Estimates, from a fitted model

Each compound, then its ML-estimated bandgap [eV]
cubic KZnAs0.24N0.76 (F-43m, #216) = 1.15
PbZr0.99Ti0.01O3 = 3.58
RbGaAg6Te2Se3 = 0.85
Tl2Se3 = 1.08
Cu0.18HfSe1.9O0.1 = 0.84
AgInTe1.96Se0.04 = 0.97
ErNbO4 = 4.95
tetragonal FeTe0.89S0.11 (P4/nmm, #129) = 0.47
Ca3Bi2O6 = 3.20
tetragonal CuIn0.66Cd0.34Se2 (I-42d, #122) = 1.04
Cd3Cl4NiO2 = 3.10
BaAl3AgGeTe8 = 1.14
MgNdClO2 = 5.67
AuGa0.88In0.12S2 = 2.22
Rb2PdO2 = 1.93
BaSiS3 = 4.06